Machine-learning estimates, not calculations

YbIn(111) deposited on ZrSi2(001); ML-estimated r²SCAN+rVV10; work of separation: 1.97 J m-2